The numbers that follow are not calculations or measurements: all are machine-learned estimates of what the specified method would give. Some random noise has been added.

Based on ML-HSE06, the neutral-pair binding energy (positive when the pair is more stable than its separate neutral parts) for Ta at a site normally held by Ge and substitutional Sn on the Ge site on neighbouring sites in SiGe, ordered as zinc blende (the real alloy is random) is estimated at -0.05 eV.
If you need the defect-pair binding energy for Ge substituting for Ga in the first coordination shell of an interstitial B atom in GaAs (F-43m) (remark: all defects neutral), ML-HSE06 gives about 0.9 eV.
The ML-HSE06 prediction for the pair binding strength (energy by which the neutral pair lies below its separate neutral constituents) of the Nb_i defect immediately neighbouring Mg occupying one Sn site in SnO2 (P42/mnm) is 5.8 eV.
The table lists the ML-r2SCAN energy of segregation (dopant at the optimal interface site minus dopant in the semiconductor) for a substitutional Mg atom at the boundary between Si(110) and a film of Mo (bcc) (remark: an idealized interface) as about -2.9 eV.
Property: neutral-state binding energy; system: an adsorbed Nb atom and Cl on the Se sublattice in adjacent positions in the monolayer MoSe2 lattice; ML-HSE06 value: 2.7 eV.
For Re at a site normally held by Si paired with the Se_Ge substitutional defect at nearest-neighbour distance in SiGe, the pair stabilization energy (energy saved by combining two neutral defects into a neutral complex) expected from ML-HSE06 is 2.4 eV.
Within ML-HSE06, the pair binding strength (energy by which the neutral pair lies below its separate neutral constituents) for the first-neighbour pair formed by substitutional Mo and Be at a site normally held by Ge in Ge comes to 0.1 eV.
The table lists the ML-HSE06 neutral-pair binding energy (positive when the pair is more stable than its separate neutral parts) for Ba on the Mg sublattice and one Zn atom in an interstitial position on neighbouring sites in rock-salt MgO as 1.8 eV.
Next is the Ta_i defect added to the vacancy-dopant cluster InV in Si, where ML-HSE06 puts the sequential binding energy (energy with which the preformed neutral cluster holds one further neutral interstitial) at 2.5 eV.
As for substitutional Au on the Ge site with Mo at an interstitial site as its nearest neighbour in Ge (Fd-3m), the neutral binding energy (referenced to the two isolated neutral defects, positive if pairing is favoured) with ML-HSE06 comes out at 1.8 eV.
The short answer is that the ML-HSE06 binding energy for the 1NN complex of the N-on-O substitution with Ni substituting for La in hexagonal La2O3 (remark: all defects neutral) is 0.4 eV.
The ML-r2SCAN minimum segregation energy (interface minus semiconductor interior, at the most favourable site) for the Zr interstitial at the interface that Si(001) forms with amorphous Tb2O3 (remark: an idealized interface; a learned potential made the glass) is -2.7 eV.
The pair binding energy obtained with ML-HSE06 for SiGe (F-43m) containing Mg at a site normally held by Ge and a single Zn atom replacing Si as nearest neighbours (remark: all defects neutral) is about 1.6 eV.
